compound; method; remark; result
amorphous As64Sr36 oxynitride with 5% N; ML-HSE06; a learned potential made the glass; predicted band gap including tail states 4.21 eV
non-crystalline Si0.86Al0.11Ta0.03O1.96; ML-HSE06; a learned potential made the glass; predicted band gap including tail states 5.87 eV
amorphous Sb53Ta37Al10 oxynitride with 40% N; ML-r2SCAN; a learned potential made the glass; predicted band gap including tail states 2.21 eV
non-crystalline As13Ge15Te72; ML-r²SCAN+D3; a learned potential made the glass; predicted energy gap excluding band tails 0.96 eV
non-crystalline As29Ge21Sb6Se7Te37; ML-HSE06; a learned potential made the glass; predicted energy gap excluding band tails 1.41 eV
non-crystalline Si0.52Mg0.39Ta0.09O1.655; ML-r2SCAN; a learned potential made the glass; predicted band gap including tail states 4.19 eV
amorphous Si79Mg21 oxide; ML-HSE06; a learned potential made the glass; predicted band gap including tail states 5.65 eV
amorphous La43As37Al20 oxynitride with 33% N; ML-HSE06; a learned potential made the glass; predicted band gap including tail states 3.73 eV
non-crystalline TaGeLaOxNy (Ta:Ge:La = 41:39:20, O:N = 84:16); ML-r2SCAN; a learned potential made the glass; predicted band gap including tail states 3.12 eV
amorphous Ge23Sb24As7Te46; ML-HSE06; a learned potential made the glass; predicted energy gap excluding band tails 1.22 eV
non-crystalline Sb4Se89Si7; ML-HSE06; a learned potential made the glass; predicted energy gap excluding band tails 2.17 eV
non-crystalline Si0.6Y0.2Al0.2O1.8; ML-r2SCAN; a learned potential made the glass; predicted band gap including tail states 4.70 eV